Calculated results with some random noise added

Within approximate HSE06 hybrid DFT, Al on Zr's site next to W on Hf's site in HfZrO4 in Pc (an ordered alloy) is found to have an Eb for neutral defects (energy cost of separating the pair) of 2.09 eV.

Within approximate HSE06 hybrid DFT, an Ag-on-Zn substitution next to a Sn-on-Zn substitution in wurtzite ZnO is found to have an Eb for Ag_Zn¹⁻ + Sn_Zn²⁺ ⇌ (Ag_Zn-Sn_Zn)¹⁺ (energy cost of separating the pair) of 1.15 eV.

Within approximate r2SCAN meta-GGA, Hf migration by the interstitial mechanism in Ga2O3 in C2/m (β-phase, charge +4) (remark: In r2SCAN a form with the displaced host atom further from the guest, or the host further rearranged, lies up to 0.4 eV below the lowest compact form) is found to have a [0 0 1] migration barrier of 1.1 eV.

Within approximate HSE06 hybrid DFT, Al on Si's site next to a vacancy of Si in 4H-SiC in P63mc (remark: Al_Si–v_Si(-4) may not be converged; Al_Si–v_Si can rearrange into a lower defect; v_Si(-4) may not be converged; v_Si can rearrange into a lower defect) is found to have an Eb for Fermi level at the conduction band minimum (energy cost of separating the pair) of -0.94 eV.

Within approximate HSE06 hybrid DFT, a C-on-Si substitution next to interstitial F in low quartz (SiO2) (remark: C_Si–F_i can rearrange into a lower defect; F_i can rearrange into a lower defect) is found to have an Eb for C_Si⁰ + F_i¹⁻ + e⁻ ⇌ (C_Si-F_i)²⁻ (energy cost of separating the pair) of -0.95 eV.

C on O's site next to Y on Al's site in α-Al2O3 in R-3c was studied in approximate HSE06 hybrid DFT, where its Eb for C_O³⁺ + Y_Al⁰ ⇌ (C_O-Y_Al)³⁺ (energy cost of separating the pair) equals 0.86 eV.

Within approximate r2SCAN meta-GGA, Br interstitial migration in tetragonal SnO (singly positive) is found to have a 2D migration barrier in the (0 0 1) plane of 0.98 eV.

Within approximate HSE06 hybrid DFT, an Al substitutional next to a P substitutional in diamond cubic Si in Fd-3m is found to have an Eb for Fermi level in the middle of the gap (energy cost of separating the pair) of 1.06 eV.

A Mg-on-Al substitution next to a Mg-on-Al substitution in w-AlN was studied in approximate HSE06 hybrid DFT, where its trap level Et − Ev (1+/0) equals -0.17 eV.

A Ba-on-Hf substitution next to a Zr-on-Hf substitution in baddeleyite-type HfO2 was studied in approximate HSE06 hybrid DFT, where its Eb for Ba_Hf²⁻ + Zr_Hf⁰ ⇌ (Ba_Hf-Zr_Hf)²⁻ (energy cost of separating the pair) equals -0.23 eV.

Interstitial F next to interstitial F in InGaZnO4 in P2/m (an ordered alloy) was studied in approximate HSE06 hybrid DFT (remark: F_i can rearrange into a lower defect), where its Eb for F_i⁰ + F_i⁰ ⇌ (F_i-F_i)⁰ (energy cost of separating the pair) equals 2.42 eV.

A Si-on-In substitution next to the In vacancy in c-In2O3 was studied in approximate HSE06 hybrid DFT (remark: the host may rearrange around Si_In–v_In(+2); the host may rearrange around Si_In–v_In(+1)), where its trap level Et − Ev (2+/1+) equals 0.32 eV.